# Surrogate-model predictions

ML-DFT-r2SCAN predicts that La2Te3 in Pnma has an electronic dielectric permittivity ε_el (r2SCAN meta-GGA) of 10.2.
ML-DFT-HSE06 gives LiBTeO4 in Pm an ε_∞ of 3.30.
ML-DFT-HSE06 gives Ca9Sn3O2 in P-3m1 an ε_∞ of 13.3.
ML-DFT-r2SCAN gives GaBeAgTe3 in Cm an electronic dielectric permittivity ε_el (r2SCAN meta-GGA) of 8.9.
ML-DFT-r2SCAN predicts that HfCa2O4 in Cmc21 has an ε_∞ of 3.76.
ML-r2SCAN and HSE06 gives BaRh(SO4)2 in R-3 an ε_∞ of 3.13.
ML-r2SCAN and r2SCAN+rVV10 gives AgYSrTe3 in R-3 an ε_∞ of 7.75.
ML-DFT-HSE06 predicts that GaKP2S7 in C2 has an ε_∞ of 4.44.
ML-DFT-r2SCAN gives Si3F10 in P1 an electronic dielectric permittivity ε_el (r2SCAN meta-GGA) of 1.93.
ML-DFT-HSE06 predicts that InMg2AgSe4 in I-42m has an ε_∞ of 5.34.
ML-HSE06, on the structure from r2SCAN+rVV10 gives SrTe2 in Pa-3 an electronic contribution to the relative permittivity at the HSE06 level of 5.70.
ML-r2SCAN+U and HSE06 gives GaFeNa2O4 in P-3m1 an ε_∞ of 3.70.
ML-DFT-HSE06 gives NbTiAlO6 in R3 an ε_∞ of 4.78.
ML-DFT-r2SCAN gives Ge6H14C3O3 in P4 an ε_∞ of 2.99.
ML-DFT-r2SCAN predicts that ordered In0.5Al1.5Te3 in P1 has an electronic dielectric permittivity ε_el (r2SCAN meta-GGA) of 7.61.
ML-r2SCANh predicts that BeMg2Si3As5N in P-1 has an ε_∞ of 8.5.